Surrogate-model predictions

InGaZnO$_{4}$ (indium gallium zinc oxide) in P2/m, In-site Ca paired with In-site Sn ($\mathrm{Ca_{In}}$–$\mathrm{Sn_{In}}$), an ordered alloy by estimated DFT-HSE06 (remark: shallow levels aren't counted) => E$_{CBM}$ - E(+/0) 2.84 eV
GaP (gallium(III) phosphide), Ga-site Li paired with Ga-site Si ($\mathrm{Li_{Ga}}$–$\mathrm{Si_{Ga}}$) by ML-DFT-HSE06 (remark: shallow levels aren't counted) => E$_{CBM}$ - E(0/-) 1.96 eV